Estimates, from a fitted model

# ML-estimated E_g [eV]; ML-estimated nanoindentation hardness [GPa]
PFeHPbO5 (Pnma), 2.9, 3.59
CdBi2Se4, 0.63, 1.05
KGeGa3O7, 4.7, 7.5
InAs3N3Br3Cl6, 2.8, 0.77
Ga0.01In0.99V4Se8, 0.17, 3.79
In16.14Bi9.86S38, 1.5, 1.79
CuCsH6Sn5N3O, 1.5, 2.61
AsO5PbRu, 1.7, 4.76